Estimates, from a fitted model

For comparison, Co2 Mn1 P1 has an ML-estimated resistivity of 67 μΩ cm.

For comparison, Nd0.4Pr1.6O3 has an ML-estimated shear modulus of 46 GPa.

For comparison, tetragonal Sn0.9Pb0.1O2 (P4_2/mnm) has an ML-estimated fundamental band gap of 3.53 electron volts.

For comparison, NiFe2Te4 has an ML-estimated resistivity of 172 μΩ cm.

For comparison, Fe1 H1 Li1 O5 V1 has an ML-estimated highest optical mode frequency of 209 meV.

For comparison, Cu1 I1 Yb1 has an ML-estimated thermal conductivity of 0.0190 W/(cm K).

For comparison, Zn9Sb8Cl10O16 has an ML-estimated fundamental band gap of 3.62 electron volts.

For comparison, H1 N1 Sn1 has an ML-estimated fundamental band gap of 1.87 electron volts.